compound & space group & method & remark & result \\
\hline
rhombohedral In3Al5UO15(10-14) surface & R-3m, no. 166 & ML-r²SCAN & - & E_surf 1.43 J/m2 \\
LaLuV2O6 & P21 & ML-HSE06 & - & predicted bandgap energy 2.45 eV \\
ScTaO4(010) on a Nb2O5(100) substrate & - & ML-r2SCAN+rVV10 & this method failed a lab check & separation work 2.13 J/m2 \\
tetragonal MgTlKF4 & I4mm, no. 107 & ML-r²SCAN & - & effective hole mass 1.73 m_0 \\
Ca2PdZn2Ge3 & P63/mmc & ML-r²SCAN & - & Drude plasma energy ħΩ_p 3.82 eV \\
orthorhombic CrEu3Sm3O12 & Pnnn, no. 48 & ML-r²SCAN & without LO-TO splitting & highest-frequency Γ mode without LO–TO splitting 765 cm^-1 \\
β-(AlxGa1−x)2O3 (x = 0.375)/β-AlGaO3 interface on a (010) β-Ga2O3 substrate & - & an ML model of a dielectric-dependent hybrid + SOC & this method failed a lab check & CBO (β-AlGaO3 − β-Al0.75Ga1.25O3) 0.31 eV \\
tetragonal Pt4TiZr2Sb4 & I-42m, no. 121 & ML-r²SCAN & - & effective hole mass 0.68 m_0 \\
orthorhombic AlInMgO4 & Cmcm, no. 63 & ML-HSE06 & - & high-frequency dielectric constant 3.29 \\
cubic Mo3Sc4Y4N7 & Pm-3m, no. 221 & ML-r²SCAN & - & intrinsic resistivity at 300 K 45.3 μΩ·cm \\
hexagonal Cu4Al3Ba2As3Se6 & P-6, no. 174 & ML-r2SCAN+rVV10 & - & formation enthalpy -0.87 eV per atom \\
R-3m RbErO2(0001) on P63mc BeO(11-20) & - & ML-r2SCAN+rVV10 with HSE06 band edges & 4f levels left out & VBO (RbErO2 − BeO) 5.97 eV \\